Properties predicted by machine learning.

Within ML-DFT-r2SCAN, Ag2FeMnF6 (P21/c) is found to have a spacing of the two lowest conduction bands in the spin channel of the CBM of 1.69 eV. Within ML-DFT-r2SCAN, SrGeTeO6 (P-31c, No. 163) is found to have an ω_LO,max at Γ of 740 cm^-1. Within ML-r2SCAN+rVV10, SnIrS4 (C2/m) is found to have a density ρ of 6.03 g/cc. TaVSe3 (P1, No. 1) was studied in ML-DFT-r2SCAN, where its Re(ε) at 633 nm equals 11.3. RbBa2HfTaO7 (P4/mmm, No. 123) was studied in ML-DFT-r2SCAN, where its amorphous limit of the lattice thermal conductivity equals 1.00 W/(m K). Within ML-DFT-r2SCAN, Sc4PtTl3 (R-3m, No. 166) is found to have an interband ε_2 at 5 eV of 10.3. La5ScRu6 (Immm, No. 71) was studied in ML-DFT-r2SCAN, where its mean imaginary part of the interband dielectric function from 800 to 2500 nm equals 27.8. Within ML-DFT-r2SCAN, In2NbO5 (Pnma, No. 62) is found to have an electrical resistivity times electron mean free path (ρ·λ) for transport along the best axis of 33.2 ×10⁻¹⁶ Ω m². 73.2ZrO2·14.6Ga2O3·7.3La2O3·4.9SiO2 glass was studied in ML-r2SCAN with HSE06's shift (remark: a learned potential made the glass; this method failed a lab check), where its refractive index (633 nm) equals 2.074. Within ML-DFT-r2SCAN, Zr2Se2S (Immm) is found to have a ħω_p,min of 2.64 eV. Mo10Ge6N (P-62m, No. 189) was studied in ML-DFT-r2SCAN (remark: probably metallic, and in good metals electrons carry most of the heat), where its amorphous limit of the lattice thermal conductivity equals 1.19 W/(m K). Sr3Au2Ge2 (C2/m) was studied in ML-DFT-r2SCAN, where its formation energy per atom including spin-orbit coupling equals -0.73 eV atom⁻¹. CSc3Se2 (Pm-3m, No. 221) was studied in ML-r2SCAN+rVV10, where its cell volume per atom equals 17.7 Å³ per atom. Zn2As2O7 (C2/m, No. 12) was studied in ML-r2SCAN with spin–orbit coupling, where its α (VB spin splitting) equals 0.0000 eV Å. Zr4Nb2GaRu4 (Fm-3m, No. 225) was studied in ML-DFT-r2SCAN, where its reflectance at 550 nm equals 57.7 %. Y3Ag3Pd2Pt (P6_3/mmc, No. 194) was studied in ML-DFT-r2SCAN, where its mean imaginary part of the interband dielectric function from 800 to 2500 nm equals 39.1.